Machine-learning estimates, not calculations

| crystal | case | theory | remark | result |
|---|---|---|---|---|
| theta-aluminium oxide | In_Al–La_Al center | ML-estimated HSE | shallow levels aren't counted | trap level E_t − E_v (+1/+2) 0.17 eV |
| monoclinic hafnium dioxide | Nb_Hf–Re_Hf center | ML-predicted HSE | shallow levels aren't counted | trap level E_t − E_v (+3/+4) 1.75 eV |